formula & space group & functional & result \\
\hline
MnNi6P & P4/mmm & ML-r2SCAN meta-GGA & d ln M/d ln V 0.78 \\
K3In3GeO8 & Cm & ML-r2SCAN meta-GGA & vibrational Helmholtz free energy at 1000 K -268 meV/atom \\
Pt4NiPd3 & Pm & ML-r2SCAN meta-GGA & ρλ along the most favorable axis 6.71 ×10⁻¹⁶ Ω m² \\
Ga8P7N & F-43m & ML-r2SCAN meta-GGA & ε2 at 1.5 eV excluding the intraband (Drude) term 1.20 \\
Sr3Au & P4/mmm & ML-r2SCAN meta-GGA & DOS(EF) 0.86 per eV per atom \\
AsSeI & P2_1/c & ML-r²SCAN+rVV10 & transverse elastic wave velocity vt 1.39 km/s \\
MgFe5Rh6 & Immm & ML-r2SCAN meta-GGA & ρλ along the most favorable axis 14.6 ×10⁻¹⁶ Ω m² \\
La2Ti3Fe10PtO22 & P2_1/c & ML-r²SCAN+U shifted to the HSE06 gap & η_max of an ideal 0.5 μm thick solar cell (direct transitions only) 19.5 % \\
TaVIr2Si2 & Pm & ML-r2SCAN meta-GGA & m* (hole polaron) 0.80 m_0 \\
Ga7Pd & P4/mmm & ML-r2SCAN meta-GGA & ε2 at 1.5 eV excluding the intraband (Drude) term 44.2 \\
NiSbS2 & I-42d & ML-r²SCAN+rVV10 & Debye temperature from the first moment of the phonon density of states 368 K \\
C4H6O4Si & I-4m2 & ML-r²SCAN+rVV10 shifted to the HSE06 gap & Abbe value 67 \\
CsRbNb2P4O16 & C2/m & ML-r2SCAN meta-GGA & sub-bandgap reflectance 0.069 \\
Rb2NpO2Br4 & C2/m & ML-r²SCAN+rVV10 & μ0M 0.034 T \\
ZnVFS2 & C2/m & ML-r²SCAN+rVV10 & largest site-resolved magnetic moment 1.71 Bohr magnetons \\
tetragonal CoPt(100)/cubic La2Hf2O7(110) & - & ML-r²SCAN+rVV10 & shortest nearest-neighbour distance across the interface 1.95 Å \\